Estimates, from a fitted model

# ML-estimated stiffness coefficient C13 [gigapascals]; ML-estimated thermal conductivity κ [W/m·K]; ML-estimated nanoindentation hardness [GPa]; ML-estimated melting point T_m [K]; ML-estimated volume per atom [Å³]
Eu<sub>3</sub>I<sub>7</sub> is 11 0.80 0.65 939 41.1
Ti9MnO20 is 140 4.9 7.9 1877 10.76
CaZnCo2 is 45 14 4.56 1158 17.16
Ni<sub>0.08</sub>Fe<sub>1.92</sub>O<sub>3</sub> is 140 9 8.3 1706 10.13
F<sub>2</sub> is 2.7 2.3 0.52 78.0 15.15
Ca<sub>4</sub>OF<sub>6</sub> is 53 3.9 2.82 1724 13.45
Tb0.92Y0.08 is 24 6.8 0.61 1495 31.9
Ti<sub>0.9</sub>Cr<sub>0.1</sub>B<sub>1.97</sub> is 90 58 25.8 3117 8.56
PdHfSc<sub>3</sub> is 56 2.7 3.57 1393 21.9
Tl<sub>2</sub>SiMo<sub>5</sub> is 120 10 6.9 1674 16.66
Zn<sub>0.99</sub>Mg<sub>0.01</sub>CO<sub>3</sub> is 80 3.3 4.47 1138 9.39
SrBa<sub>5</sub>F<sub>12</sub> is 42 3.1 1.47 1502 18.99
NaKSeO<sub>4</sub> is 20 1.6 1.48 933 15.70
Co<sub>4</sub>Nb<sub>1.5</sub>Ta<sub>0.5</sub>O<sub>9</sub> is 110 2.2 7.1 1777 10.85
Gd0.9Ho0.1 is 22 6.1 0.71 1490 32.8
CsB<sub>3</sub>H<sub>3</sub>Cl<sub>3</sub>O<sub>14</sub> is 11 1.7 1.74 492 12.99
NdB<sub>2</sub> is 67 30 11.6 2195 13.11
Ti<sub>1.45</sub>C<sub>0.55</sub> is 71 14 8.8 2162 13.93
EuBrF is 35 1.6 1.74 1270 21.6
Cr<sub>5</sub>B<sub>2</sub>Ge is 100 15 12.8 1917 10.56
Re<sub>2</sub>Ti is 180 21 11.8 2805 15.40
Sm<sub>0.25</sub>Y<sub>0.75</sub> is 23 9 0.58 1439 32.8
ScIr<sub>3</sub> is 190 38 3.48 2330 15.01
In<sub>2</sub>TeS<sub>2</sub> is 12 1.4 1.72 1130 30.1